According to ML-r2SCAN+D4, RhIrZn<sub>2</sub> in Fm-3m, No. 225 has a formation energy of -0.30 eV per atom. According to ML-r²SCAN, amorphous Ta39B42Se19 (remark: a learned potential made the glass) has a static dielectric constant of 16.9. According to ML-r2SCAN+rVV10, Li<sub>3</sub>Mn<sub>4</sub>CuP<sub>4</sub> in P-42m, No. 111 (remark: without LO-TO splitting) has a highest zone-center phonon of 395 cm⁻¹. At the ML-HSE06 + SOC level, In0.5625Ga0.4375As0.8125Sb0.1875/GaAs0.625Sb0.375 on GaAs(001) (remark: this method failed a lab check) shows an electron barrier from the first layer into the second of 0.47 eV.